Estimated by a model fitted to DFT

crystal  method  work of separation [J/m²]
NbAs(001) deposited on Ti2Se(100)  ML-r2SCAN+rVV10  3.81
Ag2GeS3(110) deposited on BaS3(100)  ML-r2SCAN+rVV10  0.64